Surrogate-model predictions

Formula  Method  Remark  Work of separation [J/m²]
NbO(100) (Pm-3m)/TlAsS₂(001) (P2₁/c)  estimated r²SCAN+rVV10  this method failed a lab check: work of separation  1.7
HfB₂(11-20) (P6/mmm)/BaSiO₃(001) (P2₁2₁2₁)  estimated r²SCAN+rVV10  this method failed a lab check: work of separation  1.79
AuSn(10-11) (P6₃/mmc)/NbRu(111) (P4/mmm)  estimated r²SCAN+rVV10  -  3.34
SrGd₂O₄(001) (Pnma)/MgTe₂(110) (Pa-3)  estimated r²SCAN+rVV10  -  0.67
Fd-3m HfW2(110) on Fm-3m CoSi2(110)  estimated r²SCAN+rVV10  -  5.27
P63/mmc Ta2AlC(0001) on P63/m Nb3S4(10-10)  estimated r²SCAN+rVV10  -  2.69
Cd(0001) (P6₃/mmc)/Ca₂PI(0001) (R-3m)  estimated r²SCAN+rVV10  this method failed a lab check: work of separation  0.25
Fe(110) on BaF2(110) (fluorite structure)  estimated r²SCAN+rVV10  this method failed a lab check: a work of adhesion's change between two substrates  0.51
NbAs(001) (I4₁md)/Pd₇Se₂(001) (P2₁/c)  estimated r²SCAN+rVV10  -  3.85
LiH(100) (Fm-3m)/BaZnF₄(010) (Cmc2₁)  estimated r²SCAN+rVV10  -  0.58
Pd₂B(110) (Pnnm)/SrTiO₃(110) (Pm-3m)  estimated r²SCAN+rVV10  this method failed a lab check: work of separation  1
P-6m2 TaN(11-20) on Pm-3m YbPd(110)  estimated r²SCAN+rVV10  -  2.8
P63/mmc C(0001) on Im-3m Mo(110)  estimated r²SCAN+rVV10  -  1.4
Mg₃Nb₆O₁₁(01-12) (P-3m1)/SnF₃(100) (Fm-3m)  estimated r²SCAN+rVV10  -  2.15
F-43m ScAuSn(110) on Pnma CaTiO3(100)  estimated r²SCAN+rVV10  -  1.42
R-3c Ti2O3(01-12) on F-43m ZnSe(110)  estimated r²SCAN+rVV10  this method failed a lab check: work of separation  0.57